Slide 4: H2KN3O7Si6 at a glance
ML-estimated index n: 1.7